Estimates, from a fitted model

For each compound: ML-estimated heat of formation [eV atom⁻¹]; ML-estimated bulk modulus [GPa]; ML-estimated Debye temperature [kelvin]
Sn2Ga, -0.05, 52, 201
rubidium tetrafluorobromate, -1.68, 14.8, 165
LuZn₃, -0.37, 83, 293
CoAl₂, -0.40, 131, 578
Rb₂SiCl₆, -1.86, 12.9, 168
La₂CdI₂Cl₆, -2.16, 28.5, 177
Na4MnTeH4, -0.46, 24.8, 283
mercury monohydride, 0.18, 20.7, 113
Ho₆Ga₂Se₅, -1.68, 72, 258
MgAs₂, -0.41, 41.1, 267
Ca₈Mg₃, -0.07, 22.2, 271
CuCoS₂ (space group I4̄2d), -0.45, 93, 333
BrCl3 (space group P-1), -0.15, 7.3, 140
NaErAg₂F₆, -2.76, 59, 259
LiFe₂BGe, -0.27, 119, 446
Sr3As2O8, -2.62, 82, 388
Rb(AgTe)2, -0.50, 28.6, 132
LaSiNi₄, -0.53, 135, 357
K3LaCl6, -2.43, 17.4, 195
Gd₆Ti₂Pb₆O₂₅, -2.47, 159, 366
LiH2OF, -1.90, 33.1, 512
Ta₄Br₁₁N₃, -1.09, 18.3, 138
MgGa₃F₁₁, -3.13, 48.7, 453
Gd₀.₈Bi₀.₂CoO₂.₉₆₈, -2.37, 180, 454
CaSb₂(H₄O₃)₆, -1.24, 32.2, 399
Gd₅Mg₂₄, -0.08, 40.4, 293
Cr₃Co₀.₅Pt₀.₅, -0.03, 213, 452
Cs₂RbGdCl₆, -2.46, 17.4, 157
HgTe₂ (space group Pnnm), -0.11, 31.6, 146
Nb₂H, -0.12, 178, 374
AgCoF₄, -1.80, 49.8, 260
GeSO4, -1.54, 20.9, 291